Surrogate-model predictions

Calculations on orthorhombic Ag₃Sn(100)/D03 LaMg₃(111) with ML-estimated r2SCAN+rVV10 yield a work of separation of 1.9 J/m².
Calculations on cubic TmAu(111)/SiO₂(101) [P4₁2₁2] with ML-estimated r2SCAN+rVV10 (remark: this method failed a lab check: work of separation) yield a work of separation of 3.1 J/m².